These calculated values have been blurred a little, so none is exact.

Note on the O(N)-Mg(Ga) complex in wurtzite GaN: association energy (> 0 is attractive) for neutral pair from neutral constituents with approximate HSE is 3.97 eV.
The approximate HSE result for the association energy (> 0 is attractive) for neutral pair from neutral constituents of the Na(Zn)-Al(Zn) complex in wurtzite ZnO (remark: a level of Na_Zn may be missing) is 3.04 eV.
Note that the approximate HSE association energy (> 0 is attractive) for neutral pair from neutral constituents for the Li(Ga)-Cl(O) complex in β-Ga2O3 (No. 12) is about 4.3 eV.
Method: approximate HSE; property: association energy (> 0 is attractive) for neutral pair from neutral constituents; structure: F on O's site next to Zr on Si's site in alpha-quartz SiO2 (P3221) (remark: the host may rearrange around F_O(0)); value: about 0.43 eV.
The short answer is that the approximate HSE association energy (> 0 is attractive) for neutral pair from neutral constituents for B on C's site next to B on Si's site in 4H-SiC (P63mc) is 1.70 eV.
Question: For the F(i)-S(Si) complex in c-Si, what is the association energy (> 0 is attractive) for neutral pair from neutral constituents in approximate HSE? Answer: about 2.00 eV.
Density functional theory with approximate HSE puts the association energy (> 0 is attractive) for neutral pair from neutral constituents for the W(In)-Li(Zn) complex in InGaZnO4 (No. 10, chemically ordered alloy) at about 2.5 eV.
The approximate HSE value of the association energy (> 0 is attractive) for neutral pair from neutral constituents for the Nb(Ti)-Na(Sr) complex in antiferrodistortive SrTiO3 (remark: sensitive to the host's soft mode; the perfect host can distort, which the reference lacks) is 2.69 eV.
